ML estimates for possibly hypothetical materials (not calculations)

crystal, theory, remark, ΔEc (second layer relative to the first layer) [eV]
β-Al0.5In0.25Ga1.25O3/β-AlGaO3 on β-Al0.5Ga1.5O3(−201), an ML model of a dielectric-dependent hybrid + SOC, this method failed a lab check, 0.60